Estimated by a model fitted to DFT

Within ML-estimated r2SCAN+rVV10, ZrMo$_{2}$(100) on a SnO(001) substrate (remark: this method failed a lab check: work of separation) is found to have a W$_{sep}$ of 1.62 J/m^2.
Within ML-estimated r2SCAN+rVV10, TlInS$_{2}$(0001) on a BaF$_{2}$(111) substrate is found to have a W$_{sep}$ of 0.19 J/m^2.
Within ML-estimated r2SCAN+rVV10, HfGe$_{2}$(021) on a TiC(100) substrate is found to have a W$_{sep}$ of 1.8 J/m^2.
R-3c Ga2O3(01-12) on I-42m NiSi3P4(100) was studied in ML-estimated r2SCAN+rVV10, where its W$_{sep}$ equals 1.11 J/m^2.
Within ML-estimated r2SCAN+rVV10, PdTe$_{2}$(0001) on a Fe$_{2}$O$_{3}$(01$\bar{1}$2) substrate (remark: this method failed a lab check: work of separation) is found to have a W$_{sep}$ of 0.46 J/m^2.
Within ML-estimated r2SCAN+rVV10, Zr(10$\bar{1}$1) on an Au(111) substrate is found to have a W$_{sep}$ of 3.75 J/m^2.
Within ML-estimated r2SCAN+rVV10, Ti$_{5}$Al$_{2}$C$_{3}$(0001) on a BaCu$_{4}$S$_{3}$(010) substrate (remark: this method failed a lab check: work of separation) is found to have a W$_{sep}$ of 2.82 J/m^2.
the Ni(111)/NaF(001) interface was studied in ML-estimated r2SCAN+rVV10 (remark: this method failed a lab check: a work of adhesion's change between two substrates), where its W$_{sep}$ equals 0.42 J/m^2.
Cu$_{3}$Au(100) on a rhombohedral MoS$_{2}$(0001) substrate was studied in ML-estimated r2SCAN+rVV10 (remark: this method failed a lab check: work of separation), where its W$_{sep}$ equals 1.39 J/m^2.
Within ML-estimated r2SCAN+rVV10, F-43m AlP(110) on P42/mnm ZnF2(101) is found to have a W$_{sep}$ of 1.52 J/m^2.
Nb$_{5}$Ge$_{3}$(211) on a Si(111) substrate was studied in ML-estimated r2SCAN+rVV10 (remark: this method failed a lab check: work of separation), where its W$_{sep}$ equals 3.19 J/m^2.
Within ML-estimated r2SCAN+rVV10, Zr$_{3}$Si(100) on a fcc Co(100) substrate is found to have a W$_{sep}$ of 4.11 J/m^2.